Task: estimate the ML-r2SCAN with HSE06 band edges result for a N atom occupying an O lattice site (N_O) in monoclinic RaLaAlSiO6 (P2_1) (remark: further charges may be stable).
Answer: trap level Et − Ev (-/0) 1.91 eV

Q: What does ML-r2SCAN+rVV10 with HSE06 band edges give for a Co atom occupying a Ge lattice site (Co_Ge) in tetragonal Cd2GeSiAs4 (I-4) (remark: further charges may be stable)?
A: The trap level Et − Ev (-/0) is 0.37 eV.

Q: What does ML-r2SCAN with HSE06 band edges give for a Na atom occupying a Ca lattice site (Na_Ca) in cubic Ca3GeO (Pm-3m) (remark: further charges may be stable)?
A: The trap level Et − Ev (-/0) is 0.00 eV.

Q: What does ML-r2SCAN with HSE06 band edges give for Al on Hf's site in Hf2N2S (P-3m1) (remark: further charges may be stable)?
A: The trap level Et − Ev (-/0) is 0.00 eV.